trimagnesium dinitride (Ia-3, no. 206), neutral N vacancy, nitrogen-rich environment | ML-DFT (r2SCAN) | E_form: 3.79 eV
CsGaHAs3O10 (C2, no. 5) | ML-hybrid DFT (HSE06) | predicted energy band gap: 5.11 eV